Surrogate-model predictions for possibly hypothetical materials

[ML-r2SCAN] La3AgGa3Ni2 (P-62m): least unscreened plasma energy over polarisations = 2.63 eV
[ML-r²SCAN shifted to the HSE06 gap] Co2SeSO7 (R3m): birefringence at long wavelengths = 0.063
[ML-r2SCAN] MgCaN3 (C2/m): elastic constant (C44) = 35.7 GPa
[ML-r2SCAN] Ba2GaSi3 (Fmmm): highest plasma frequency = 4.62 eV
[ML-HSE06] RbLa2CuTe3S (Cmcm): estimated band gap with spin-orbit coupling = 1.29 eV
[ML-r2SCAN] AgMnSnTe4 (Imma): mean phonon frequency = 103 cm-1
[ML-r²SCAN+rVV10] Si2H10Ce2F10As2 (C2/c): longitudinal sound speed = 3.93 km/s
[ML-r2SCAN] NbPt2Cu (I4/mmm): lowest plasmon = 14.0 eV